{"formula": "InBr3 bilayer", "xc": "ML-r²SCAN+rVV10", "remark": "this method failed a lab check", "work of separation [J/m²]": 0.18}
{"formula": "AmS2O9", "sg": "P-1, triclinic", "case": "(2 1 2)-oriented surface, from the bulk band edges", "xc": "ML-DFT-HSE06", "ionization energy [eV]": 10.0}
{"formula": "amorphous GeTeSe (atomic ratio Ge:Te:Se = 24:28:48)", "xc": "ML-r²SCAN+rVV10", "remark": "a learned potential made the glass", "formation energy [eV/atom]": -0.1}
{"formula": "MgAu (100)/RbO (011) interface", "xc": "ML-r²SCAN+rVV10 with HSE06 band edges", "remark": "this method failed a lab check", "electron barrier [eV]": 2.7}
{"formula": "NbP (001)/MgTe2 (110) interface", "xc": "ML-r²SCAN+rVV10 with HSE06 band edges", "remark": "this method failed a lab check", "electron barrier [eV]": 0.8}
{"formula": "film of CsAuCl3 (001) on GeS (100)", "xc": "ML-r²SCAN+rVV10", "remark": "this method failed a lab check", "work of separation [J/m²]": 0.2}
{"formula": "Sr3VO5", "sg": "C2/m", "xc": "ML-DFT-r2SCAN", "mean lattice thermal conductivity with one isotope of each element at 300 K by the Boltzmann equation in r2SCAN [W/(m K)]": 1.9}
{"formula": "PdSn on InAlAs2(001)", "xc": "ML-r²SCAN with HSE06 band edges", "remark": "this method failed a lab check", "electron barrier [eV]": 0.6}
{"formula": "a-Si0.8Mg0.2O1.8/Si gate stack", "xc": "ML-r²SCAN with hybrid band edges", "remark": "a learned potential made the glass; this method failed a lab check", "electron barrier [eV]": 2.7}
{"formula": "PbGeO4", "sg": "Cmmm", "xc": "ML-r²SCAN+rVV10", "shear modulus [GPa]": 85}
{"formula": "C13Cl10AgF3N4O3S", "sg": "P-1, triclinic", "xc": "ML-DFT-HSE06", "predicted band gap [eV]": 2.9}
{"formula": "TaY deposited on a-ZrO2, with 7 interfacial O atoms per nm²", "xc": "ML-DFT-r2SCAN", "remark": "a learned potential made the glass", "unrelaxed work of separation [J/m²]": 3.7}